Crystal	Space group	Case	Theory	Remark	Result
BaBiO(BO₃)	#33	-	ML-DFT (r2SCAN)	without LO-TO splitting	highest phonon wavenumber at q = 0 (without LO–TO splitting) 1353 1/cm
Au₂Ga/Si(100) Schottky junction	-	-	ML-r2SCAN with HSE06 band edges	this method failed a lab check	ΦBn 0.69 eV
Sb₂MnSe(001) surface	#99	-	ML-RPBE	-	energy of adsorption of CO (GGA-RPBE) -0.08 eV
PtCoO₂(0001) (R-3m) grown on Pd₃Te₂(010) (Cmcm)	-	-	ML-r2SCAN+rVV10	this method failed a lab check	ideal work of separation 3.53 J/m^2
In3Al5O12	P-1	at 300 K	ML-DFT (r2SCAN)	-	isotopically pure lattice thermal conductivity 7.7 W/(m K)
Zr₆InC(10-11) surface	#148	-	ML-DFT (r2SCAN)	-	surface energy σ 1.75 J/m^2
monolayer WSSe (S side down) on HfN(100)	-	-	ML-r2SCAN+rVV10	-	work of adhesion W_adh for rigid separation 1.42 J/m^2
crystalline WNiCr₂ electrode on a-HfO₂	-	-	ML-DFT (r2SCAN)	a learned potential made the glass	work of adhesion Wad for rigid separation 2.98 J/m^2
S₂HgO₂Cl₂	#12	-	ML-r2SCAN+rVV10	without LO-TO splitting	highest phonon wavenumber at q = 0 (without LO–TO splitting) 1086 1/cm
a-Y₀.₃₈Zr₀.₃₄Hf₀.₁₆La₀.₁₂O₁.₇₅	-	-	ML-DFT (r2SCAN)	a learned potential made the glass	static k value 21.6
monolayer InSe contacted by Mo(111)	-	-	ML-r2SCAN+rVV10	-	work of adhesion W_adh for rigid separation 4.24 J/m^2
P-3m1 SrMg2Sb2(0001) on Fd-3m Si(100), fit 4	-	-	ML-r2SCAN+rVV10	this method failed a lab check	ideal work of separation 1.18 J/m^2
V₂AlSb₃	#115	-	ML-DFT (r2SCAN)	-	Drude plasma energy ħΩ_p 1.33 eV
monolayer WS₂ contacted by MoSi₂(110)	-	-	ML-r2SCAN+rVV10	-	work of adhesion W_adh for rigid separation 0.65 J/m^2
ordered Zr₀.₅Ti₀.₅Co	#123	-	ML-DFT (r2SCAN)	without LO-TO splitting	highest phonon wavenumber at q = 0 (without LO–TO splitting) 264 1/cm
Zr3Ga2 on AlN(10-10)	-	-	ML-r2SCAN with HSE06 band edges	this method failed a lab check	ΦBn 2.44 eV
In₂GaAlAs₄	#7	Zn at the As position (Zn_As)	an ML model of the study of a defect (r2SCAN+rVV10, against HSE06's band edges)	further charges may be stable	energy of formation of the defect with the Fermi energy at the gap centre, in the growth limit that favours it 2.13 eV
Cu3VO6	Cmc21	at 300 K	ML-DFT (r2SCAN)	-	isotopically pure lattice thermal conductivity 1.60 W/(m K)
Li₆BaO₄	#137	300 K	ML-DFT (r2SCAN)	-	isotopically pure lattice thermal conductivity 3.3 W/(m K)
CsKHgF₆	#1	-	ML-DFT (r2SCAN)	-	me* 17.0 m0
InC	#27	-	ML-DFT (r2SCAN)	-	B0 72 GPa
AlGaSb (87.5% Al)/AlAsSb (25% Sb) heterostructure, pseudomorphic on AlSb(001)	-	-	ML-HSE06 with spin–orbit coupling	this method failed a lab check	barrier height for electrons going from Al₀.₈₇₅Ga₀.₁₂₅Sb to AlAs₀.₇₅Sb₀.₂₅ -0.59 eV
Ca₂NiCu₃Ga₄	#115	-	ML-DFT (r2SCAN)	-	B0 82 GPa
Ca₅Ir₄(001) surface	#14	-	ML-DFT (r2SCAN)	-	surface energy σ 0.79 J/m^2
PbMoO5	C2/c	-	ML-r2SCAN+rVV10	-	formation energy from the elements -1.54 eV atom⁻¹
Na₅AuO₃	#12	300 K	ML-DFT (r2SCAN)	-	isotopically pure lattice thermal conductivity 2.36 W/(m K)
Ta₂AlC(0001) (P6₃/mmc) grown on CrSi₂(10-10) (P6₂22)	-	-	ML-r2SCAN+rVV10	this method failed a lab check	ideal work of separation 4.85 J/m^2
silicon(IV) sulfide (SiS₂)	#14	B at the Si position (B_Si)	ML-r2SCAN+rVV10 with HSE06 band edges	further charges may be stable	E(0/1-) - E_VBM 1.27 eV
C₁₂H₁₂F₄O₈Cr	#14	-	ML-r2SCAN+rVV10	-	modulus of rigidity (G) 7.4 GPa
tricobalt tetraoxide (Co₃O₄)	#141	300 K	ML-r2SCAN+U	-	isotopically pure lattice thermal conductivity 49 W/(m K)
Pt₃Sn(111)/TiN(110) (rock salt type) stack	-	-	ML-r2SCAN+rVV10	this method failed a lab check	ideal work of separation 3.07 J/m^2
a-As₂₂Ge₃₆S₂₇Se₁₅	-	-	ML-r2SCAN+rVV10	a learned potential made the glass	energy of formation ΔEf -0.10 eV atom⁻¹